Neural-network predictions for known or invented materials.

Task: estimate the ML-r2SCAN+D4 result for monoclinic CdCs₂O₂ (C2/m).
Answer: estimated band gap 1.96 eV

Task: estimate the ML-r2SCAN+rVV10 result for Te8Pd4Br3Cl21 (Cm).
Answer: estimated band gap 1.44 eV

Task: estimate the ML-DFT-r2SCAN result for the (001) surface of BaCCl (C2/m) (from the bulk band edges).
Answer: ionization potential 5.96 eV

Task: estimate the ML-DFT-HSE06 result for monoclinic AlAs₂CdRb (C2/m).
Answer: estimated band gap 1.34 eV

Task: estimate the ML-HSE06 + SOC result for the MgZnO (18.75% Mg)/In₀.₁₂₅Al₀.₆₂₅Ga₀.₂₅N heterojunction, coherently strained to (0001)-oriented Mg₀.₂₅Zn₀.₇₅O (remark: this method failed a lab check).
Answer: electron barrier from the first layer into the second 0.42 eV

Task: estimate the ML-DFT-r2SCAN result for rhombohedral LiMoN₂ (R3m).
Answer: shear modulus 85 GPa

Task: estimate the ML-r2SCAN, quasi-harmonic to first order result for cubic Fe₇Ga₂₁Rh₄ (Fm3̄m).
Answer: mean linear thermal expansion at 300 K by r2SCAN 14.6 10⁻⁶/K

Q: What does ML-r2SCAN+rVV10 give for triclinic C₆H₁₂ZnN₆O₁₀ (P1̄)?
A: The hole mass is 12.9 m_e.